Surrogate-model predictions

Q: What does ML-estimated r2SCAN+rVV10 give for Sm<sub>2</sub>O<sub>2</sub>Te(102) covered by Be(0001) (remark: this method failed a lab check: work of separation)?
A: The work of separation is 1.11 J/m².

Q: What does ML-estimated r2SCAN+rVV10 give for KMgF<sub>3</sub>(100) covered by NdMg<sub>2</sub>(100) (remark: this method failed a lab check: work of separation)?
A: The work of separation is 0.82 J/m².

Q: What does ML-estimated r2SCAN+rVV10 give for the Sb(0001)–Ta<sub>2</sub>O<sub>5</sub>(111) (B-type pentoxide type) interface (remark: this method failed a lab check: a work of adhesion's change between two substrates)?
A: The work of separation is 0.29 J/m².

Q: What does ML-estimated r2SCAN+rVV10 give for Ru(10-11) covered by AlB<sub>2</sub>(10-12)?
A: The work of separation is 4.6 J/m².

Q: What does ML-estimated r2SCAN+rVV10 give for Rb<sub>2</sub>PbCl<sub>6</sub>(110) covered by LiTa<sub>3</sub>O<sub>8</sub>(110)?
A: The work of separation is 0.27 J/m².

Q: What does ML-estimated r2SCAN+rVV10 give for Pm-3m RuAl(100) on I-42d ZnGeP2(110) (remark: this method failed a lab check: work of separation)?
A: The work of separation is 4.52 J/m².

Q: What does ML-estimated r2SCAN+rVV10 give for P6/mmm YGa2(10-11) on Pm-3m HfRu(110)?
A: The work of separation is 3.01 J/m².

Task: estimate the ML-estimated r2SCAN+rVV10 result for Im-3m W(110) on Fm-3m PrH2(110).
Answer: work of separation 2.59 J/m²

Task: estimate the ML-estimated r2SCAN+rVV10 result for SrBi<sub>2</sub>Ta<sub>2</sub>O<sub>9</sub>(100) covered by ZrGe(110) (remark: this method failed a lab check: work of separation).
Answer: work of separation 2.25 J/m²

Q: What does ML-estimated r2SCAN+rVV10 give for P6/mmm YCu5(10-10) on Pmn21 Cu2CdGeS4(010) (remark: this method failed a lab check: work of separation)?
A: The work of separation is 1.94 J/m².

Task: estimate the ML-estimated r2SCAN+rVV10 result for W<sub>2</sub>B(001) covered by ZrSiSe(001).
Answer: work of separation 2.32 J/m²

Q: What does ML-estimated r2SCAN+rVV10 give for TiSb<sub>2</sub>(101) covered by FeCo(110)?
A: The work of separation is 2.92 J/m².